ML-r²SCAN predicts that amorphous Se₄₂Ge₃₁S₂₇ (remark: a learned potential made the glass) has a static dielectric constant of 7.0.

ML-r²SCAN predicts that amorphous ZrO₂/Sc₂O₃-doped La₂O₃ (13.1 mol% ZrO₂ and 11.2 mol% Sc₂O₃) (remark: a learned potential made the glass) has a static dielectric constant of 26.

ML-r²SCAN predicts that amorphous Ge41As16Se43 (remark: a learned potential made the glass) has a static dielectric constant of 17.

ML-r²SCAN predicts that amorphous B67Ni28Sr5 oxide (remark: a learned potential made the glass) has a static dielectric constant of 5.9.

ML-r²SCAN predicts that amorphous Ge82Ti18 at 2.577 g/cm³ (remark: a learned potential made the glass) has a static dielectric constant of 23.

ML-r²SCAN gives amorphous B38Ba35Al27 oxide (remark: a learned potential made the glass) a static dielectric constant of 9.

ML-r²SCAN gives amorphous Se₅₇Ge₂₉Zn₁₄ (remark: a learned potential made the glass) a static dielectric constant of 13.

ML-r²SCAN predicts that amorphous In₂O₃-ZnO-Y₂O₃-SnO₂ (28.4 mol% ZnO, 22.4 mol% SnO₂ and 12.7 mol% Y₂O₃, balance In₂O₃) (remark: a learned potential made the glass) has a static dielectric constant of 16.